ML estimates for known or invented materials (not simulated directly)

[ML-r²SCAN] CuMn3Sn2S8 (P4mm): direction-averaged coefficient of linear thermal expansion (CLTE) at room temperature = 12 ppm/°C
[ML-r²SCAN] Mn2FeRh3 (Pmma): direction-averaged coefficient of linear thermal expansion (CLTE) at room temperature = 10 ppm/°C
[ML-r2SCAN, quasi-harmonic to first order] DyMnB4 (Pbam): average linear CTE at room temperature (r2SCAN) = 7 ppm/°C
[ML-r2SCAN, quasi-harmonic to first order] Ga2SeS (P3m1): average linear CTE at room temperature (r2SCAN) = 10 ppm/°C
[ML-r²SCAN] Lu3AuN4 (Pm-3m): direction-averaged coefficient of linear thermal expansion (CLTE) at room temperature = 9 ppm/°C
[ML-r²SCAN] MgSnAs2 (I-42d): direction-averaged coefficient of linear thermal expansion (CLTE) at room temperature = 5 ppm/°C
[ML-r2SCAN, quasi-harmonic to first order] VCd2B3O9 (P1): average linear CTE at room temperature (r2SCAN) = 6 ppm/°C
[ML-r2SCAN, quasi-harmonic to first order] CaGaBi (F-43m): average linear CTE at room temperature (r2SCAN) = 20 ppm/°C